- Br19NiZr19 [R-3]: ML-r2SCAN+rVV10 free-carrier plasma frequency 1.07 eV